| Compound | Symmetry | Theory | Bulk modulus B [GPa] |
|---|---|---|---|
| AgVWO6 | P-31c | ML-DFT (r2SCAN) | 91 |
| Ca6Mg2AlSnPd6 | P31m | ML-r2SCAN+rVV10 | 57 |